Estimates, from a fitted model

For each compound: ML-estimated electronic dielectric constant; ML-estimated bulk modulus [GPa]; ML-estimated Debye temperature θ_D [K]; ML-estimated thermal conductivity λ [W/(m K)]
Zn3SrGe2O8 [P-3m1] is 3.00 90 356 2.83
Nb2Ba2O7 is 4.37 94 372 1.30
SmTiSbO5 is 5.0 106 401 1.50
Na8Pb4As19Sb21S68 is 8.6 25.1 202 0.64
Ca4SbAsS [I4mm] is 7.4 46.5 316 1.44
V3Hg3B4Se9S6 is 7.5 24.5 180 1.07
Mn2SnSe4 is 9.0 43.9 221 1.67
Dy2CuO4 is 5.8 149 382 6.5
PtSe1.38O0.62 is 15.6 58 208 5.1